Machine-learning estimates for materials that may not exist:

Bi1 F7 Ga2 O1 in Imm2, orthorhombic by an ML model of an independent-particle absorption spectrum (r²SCAN+rVV10, shifted to HSE06's gap) => refractive index at 589 nm 1.63
CuZrGeO5 in P1 by ML-r²SCAN shifted to the HSE06 gap => refractive index at 589 nm 1.98